Estimated by a model fitted to DFT

## monoclinic HfO2 (P21/c), Li in place of one Hf atom beside a C atom occupying an O site
estimated HSE06 results
neutral binding energy: 8.03 eV